Predictions of a model fitted to DFT for real and hypothetical materials (not first-principles results):

When interstitial P in Bi2Si2O7 [C2/m] is calculated with an ML model of the study of a defect (r2SCAN, against HSE06's band edges) (remark: further charges may be stable), the mid-gap defect formation energy in the most favourable chemical-potential limit is 3.31 eV.
When N_S in Ag3TaS4 [P-43m] (growth conditions giving the lowest defect formation energy) is calculated with ML-r2SCAN+rVV10 with HSE06 band edges (remark: further charges may be stable), the formation energy with the Fermi level at midgap is 2.94 eV.